Surrogate-model predictions

4H-SiC, Mg-N pair (Mg_{Si}–N_{i}); surrogate HSE; complex binding energy for neutral defects (positive = bound): 2.4 eV
monoclinic ZrO2 (space group P21/c), interstitial N next to interstitial Ni; ML-HSE; complex binding energy for neutral defects (positive = bound): 1.59 eV